| Compound | Space group | Functional | Absorption cross section per unit volume of a small sphere in water from 700 to 1350 nm [μm²/μm³] |
|---|---|---|---|
| Sc2FeIr3 | R-3m | ML-DFT (r2SCAN) | 3.49 |
| Sr2AgAu4Ga3 | P-4m2 | ML-DFT (r2SCAN) | 4.74 |
| K4Al7Ga2 | R-3m | ML-DFT (r2SCAN) | 4.51 |
| LaNiSn5 | P4/mmm | ML-DFT (r2SCAN) | 3.33 |